ML estimates for real and hypothetical materials

CoAl(110) on Nb2O5(100) (B-type pentoxide structure) was studied in ML-r2SCAN+rVV10 (remark: this method failed a lab check), where its work of separation equals 1.33 J/m².
Nb(110) on BeAl2O4(100) (olivine structure) was studied in ML-r2SCAN+rVV10 (remark: this method failed a lab check), where its work of separation equals 1.98 J/m².
HfSiO4(100) covered by Li(110) was studied in ML-r2SCAN+rVV10 (remark: this method failed a lab check), where its work of separation equals 1.09 J/m².
α-cristobalite-type SiO2(111) covered by Pt(001) was studied in ML-r2SCAN+rVV10 (remark: this method failed a lab check), where its work of separation equals 0.77 J/m².
Ti-terminated Ti2AlN(0001) covered by Al3Sc(111) was studied in ML-r2SCAN+rVV10 (remark: this method failed a lab check), where its work of separation equals 3.88 J/m².
SrO(110) covered by In(101) was studied in ML-r2SCAN+rVV10 (remark: this method failed a lab check), where its work of separation equals 1.27 J/m².
Ti-terminated Ti2SC(0001) covered by Ti(0001) was studied in ML-r2SCAN+rVV10 (remark: this method failed a lab check), where its work of separation equals 4.30 J/m².
Ti-terminated Ti2SC(0001) covered by Os(0001) was studied in ML-r2SCAN+rVV10 (remark: this method failed a lab check), where its work of separation equals 5.69 J/m².
Within ML-r2SCAN+rVV10, MgO(110) covered by Ca(111) (remark: this method failed a lab check) is found to have a work of separation of 1.80 J/m².
Co(0001) on LaB6(111) (calcium hexaboride structure) was studied in ML-r2SCAN+rVV10 (remark: this method failed a lab check), where its work of separation equals 2.64 J/m².
Ti5Si3(10−10) covered by Fe(110) was studied in ML-r2SCAN+rVV10 (remark: this method failed a lab check), where its work of separation equals 4.28 J/m².
Within ML-r2SCAN+rVV10, NbSi2(0001) covered by Pb(001) (remark: this method failed a lab check) is found to have a work of separation of 1.49 J/m².
Within ML-r2SCAN+rVV10, Sn(100) on Al-ended Ti3AlC2(0001) (312 MAX structure) (remark: this method failed a lab check) is found to have a work of separation of 1.55 J/m².
Within ML-r2SCAN+rVV10, Cu(111) on BaF2(111) (fluorite structure) (remark: this method failed a lab check) is found to have a work of separation of 0.47 J/m².
O-terminated PtCoO2(0001) covered by Nb(110) was studied in ML-r2SCAN+rVV10 (remark: this method failed a lab check), where its work of separation equals 5.11 J/m².
MoSi2(110) covered by Rh(001) was studied in ML-r2SCAN+rVV10 (remark: this method failed a lab check), where its work of separation equals 5.30 J/m².
Al3Sc(111) on Ti-ended PbTiO3(100) (tetragonal perovskite structure) was studied in ML-r2SCAN+rVV10 (remark: this method failed a lab check), where its work of separation equals 1.48 J/m².
Pd(111) on N-ended TaN(0001) (tungsten carbide structure) was studied in ML-r2SCAN+rVV10 (remark: this method failed a lab check), where its work of separation equals 2.79 J/m².
Within ML-r2SCAN+rVV10, Nb2C(01−11) covered by Cd(0001) (remark: this method failed a lab check) is found to have a work of separation of 2.10 J/m².
Within ML-r2SCAN+rVV10, Ti-terminated Ti5Si3(0001) covered by CuAu(101) (remark: this method failed a lab check) is found to have a work of separation of 3.16 J/m².
YAlO3(100) covered by Pt(001) was studied in ML-r2SCAN+rVV10 (remark: this method failed a lab check), where its work of separation equals 1.57 J/m².
Within ML-r2SCAN+rVV10, B2O3(01−11) covered by Ir(001) (remark: this method failed a lab check) is found to have a work of separation of 0.50 J/m².
B-terminated AlB2(0001) covered by Zr(0001) was studied in ML-r2SCAN+rVV10 (remark: this method failed a lab check), where its work of separation equals 5.51 J/m².
ZnWO4(010) covered by K(110) was studied in ML-r2SCAN+rVV10 (remark: this method failed a lab check), where its work of separation equals 0.76 J/m².
Pt2Si(100) covered by CuZn(110) was studied in ML-r2SCAN+rVV10 (remark: this method failed a lab check), where its work of separation equals 3.01 J/m².
Within ML-r2SCAN+rVV10, Na(110) on MoSi-ended Mo5Si3(110) (W5Si3 structure) (remark: this method failed a lab check) is found to have a work of separation of 1.43 J/m².
Sc-terminated ScB2(0001) covered by Au(001) was studied in ML-r2SCAN+rVV10 (remark: this method failed a lab check), where its work of separation equals 4.05 J/m².
Within ML-r2SCAN+rVV10, SrF2(110) covered by Ag(001) (remark: this method failed a lab check) is found to have a work of separation of 0.44 J/m².
Li2SiO3(100) covered by Fe(110) was studied in ML-r2SCAN+rVV10 (remark: this method failed a lab check), where its work of separation equals 0.68 J/m².
Ta-terminated Ta2N(0001) covered by Pd(111) was studied in ML-r2SCAN+rVV10 (remark: this method failed a lab check), where its work of separation equals 5.71 J/m².
Within ML-r2SCAN+rVV10, ScN(001) covered by Pt(111) (remark: this method failed a lab check) is found to have a work of separation of 2.27 J/m².
Within ML-r2SCAN+rVV10, Ce(001) on LiNbO3(11−20) (lithium niobate structure) (remark: this method failed a lab check) is found to have a work of separation of 2.23 J/m².